# ML estimates

At the ML-DD-RSH-CAM level, a F_S center in AgPS in Pnma, orthorhombic (remark: further charges may be stable) shows a transition level below conduction band (+1/0) of 0.43 eV.

At the ML-r2SCAN+rVV10 level, ordered La₂BiAs₀.₅Sb₀.₅ in P2/m, monoclinic shows a predicted band gap with spin-orbit coupling of 0.00 eV.

According to ML-DFT-r2SCAN, ordered Zr₂Te₀.₄S₀.₆N in P1̄, triclinic has a density of 6.57 g/cm³.

According to ML-DFT-r2SCAN, PdNiGeZn in F4̄3m, cubic has a resistivity times mean free path of 7.7 ×10⁻¹⁶ Ω m².

At the ML-DFT-r2SCAN level, Y5Cu2Ni3Al15 in I4mm shows a density of 4.34 g/cm³.

According to ML-DFT-r2SCAN, Ir₁₂NiSc₉Mg₇Hf in P3m1, trigonal has an elastic constant (C44) of 55.1 GPa.

At the ML-r2SCAN+SOC level, the lithium tantalum tungsten oxide LiTaWO₆ in R3, rhombohedral shows a r2SCAN gap with the coupling of 3.38 eV.

According to ML-DFT-r2SCAN, the scandium platinum sulfide Sc₇Pt₂S₂ in C2/m, monoclinic has an absorption of a small sphere in water (400 to 700 nm) of 22.6 μm²/μm³.

At the ML-r2SCAN+rVV10 level, the CdTe(110) [F4̄3m]/CrSi₂(101̄0) [P6₂22] interface shows a shortest distance across of 2.57 Å.

According to ML-DFT-r2SCAN, intermetallic Ca₃Ni₂IrIn₃ in P6̄2m, hexagonal has an absorption of a small sphere in water (400 to 700 nm) of 21.7 μm²/μm³.

At the ML-DFT-r2SCAN level, Ti3AlN in Cmcm shows a zero point energy of 58.9 meV/atom.

According to ML-r2SCAN+rVV10, the B₁₃C₂(011̄2) [R3̄m]/ZnSiO₃(110) [C2/c] interface has a shortest distance across of 1.41 Å.